Estimates for ideal, clean interfaces

We ran ML-r2SCAN+rVV10 on the Al(111)/NbSi2(0001) interface (remark: this method has passed no lab check, and failed one on pairs that react) and found that its reversible work per unit area to separate the interface into two free surfaces is 2.71 J m⁻².